Neither calculated nor measured, every value below is a machine-learned model's estimate of what the named method would find. Some random noise has been added.

Using estimated HSE06, we find that the complex binding energy (sum of the two neutral formation energies minus that of the neutral pair) for the Fe_W substitutional defect in the first coordination shell of Ba at a site normally held by W in monolayer WSe2 is 1.2 eV.
According to estimated r2SCAN, the segregation energy (minimum dopant energy over interface sites minus its energy within the semiconductor) for an interstitial Ru atom at the VCoSi/SiGe(110) interface (remark: an idealized interface) equals -2.22 eV.
Our estimated HSE06 estimate of the pair binding energy (neutral charge states, negative if unbound) for the 1NN complex of interstitial Mn with Pt on the Ca sublattice in fluorite CaF2 is 3.35 eV.
Question: For a vacancy decorated with two Se on adjacent substitutional sites in germanium after capturing an extra F atom between lattice sites, what is the incremental binding energy (separate cluster and interstitial minus the combined complex, all neutral) in estimated HSE06? Answer: 2.21 eV.
For F at an interstitial site at the buried interface of amorphous B0.9Hf0.1O1.55-covered Si(001) (remark: an idealized interface; a learned potential made the glass), the best-site segregation energy (interface minus semiconductor interior) at the estimated r2SCAN level of theory is -1.6 eV.
The predicted relaxed separation energy per unit area for the Ta(110)/β-YF3-type YF3(111) junction incorporating an amount of Cl equivalent to 1 ML (remark: not checked against measurements), using estimated r2SCAN, is about 0.4 J/m².
At the estimated r2SCAN level, the bulk-to-interface transfer energy (dopant energy at the best interface site minus that in the semiconductor) for Cu at an interstitial site in the interfacial region of Zr3Si2/Ge(110) (remark: an idealized interface) is -1.7 eV.
Here the pair binding energy for a pair of adjacent defects in bixbyite Sc2O3 comprising Y at a site normally held by Sc and an extra Au atom between lattice sites (remark: all defects neutral) is given by estimated HSE06 as 0.9 eV.
Applied to the vanadium interstitial added to a vacancy whose nearest neighbours include one Si in germanium (remark: all defects neutral), estimated HSE06 gives the stepwise interstitial binding energy as about 3.7 eV.
Next is one Au atom in an interstitial position held at the dopant-decorated vacancy Mg3V in Si (Fd-3m), where estimated HSE06 puts the sequential binding energy (energy with which the preformed neutral cluster holds one further neutral interstitial) at 4.10 eV.
Our estimated HSE06 estimate of the pair stabilization energy (energy saved by combining two neutral defects into a neutral complex) for the Cu_Si substitutional defect directly beside the Pd-on-Si substitution in SiGe (F-43m) is 0.6 eV.
In the estimated r2SCAN description of Cu at an interstitial site at the interface of BaGe6 (relaxed from COD 4341768) on Si(001) (remark: an idealized interface), the bulk-to-interface segregation energy is about -2.24 eV.
The estimated r2SCAN+rVV10 prediction for the work of separation of a layer of Sb(0001) on a substrate of ilmenite-type MgTiO3(10-14) with 7.3 atoms of Cl per square nanometre sandwiched between them (remark: this method failed a lab check: a work of adhesion's change between two substrates) is 0.48 J/m2.
For the neutral-state binding energy for a pair of adjacent defects in Si comprising an extra W atom between lattice sites and the Ba-on-Si substitution, the estimated HSE06 value is 2.10 eV.
In this work, the defect-pair binding energy for the Sn-on-Ca substitution adjacent to W occupying one Ca site in fluorite CaF2 (remark: all defects neutral) at the estimated HSE06 level is 1.2 eV.
Entry for SiGe (F-43m) with one O atom in place of a host Si atom sitting right next to a single Br atom replacing Si: estimated HSE06 pair binding strength (energy by which the neutral pair lies below its separate neutral constituents) = 1.4 eV.
